Estimated by a model fitted to DFT

According to ML-predicted r²SCAN+rVV10, B2 TbZn(110)/Mn5Si3-type pentatitanium trisilicide (10-10) has a work of separation of 3.1 J m⁻².